At the ML-r2SCAN meta-GGA level, Mg3TeO6 in Pna21 shows a shear modulus of 78 GPa.
According to ML-r2SCAN+rVV10, amorphous Si84In11Zn5 oxide (remark: a learned potential made the glass) has a formation energy of -2.77 eV/atom.
According to ML-r2SCAN meta-GGA, Al1 Ga2 Sc8 in Immm has a resistivity at 300 K of 100 μΩ cm.
According to ML-HSE06+SOC, an In0.9375Al0.0625As0.6875P0.3125/In0.75Ga0.25As heterostructure on a (001) In0.4375Ga0.5625As substrate (remark: this method failed a lab check) has an electron barrier from the first layer into the second of -0.18 eV.
According to ML-r2SCAN meta-GGA, As2 Hf2 O9 in Cmce has a hole mass of 3.8 m_e.
According to ML-r2SCAN+rVV10, Ag (111)/Ti-terminated TiB2 (0001) (remark: this method failed a lab check) has a work of separation of 3.38 J/m².
At the ML-HSE06 on a learned potential's paths level, interstitial Ga diffusion in Ga8 Gd24 O47 in Pm (ion charge: 2, path: the easiest) shows a migration barrier of 1.02 eV.
According to ML-r2SCAN with HSE06 band edges, Al substituting for Hf (AlHf) in perovskite calcium hafnium sulfide (remark: further charges may be stable) has a transition level above valence band (0/-1) of 0.24 eV.